These calculated values have been blurred a little, so none is exact.

For the highest transition-state energy among solute hops for diffusion of Rh-site vanadium via Rh vacancies in fcc rhodium metal, the approximate r²SCAN value is about 1.21 eV.
Evaluating the association energy (energy released on pairing) for Fermi level at the conduction band minimum for Sc$_\text{Hf}$-Sc$_\text{Hf}$ in HZO (Pc, modeled as an ordered alloy) with approximate HSE06 gives -0.22 eV.
Question: For Ni dissolved in Pt at 400 K, what is the segregation energy at the most favorable site in approximate r²SCAN? Answer: -0.1 eV.
Result for the interface between InAs and the GaSb(001) substrate, approximate HSE06 level, valence band offset of InAs with respect to GaSb: about -0.4 eV.
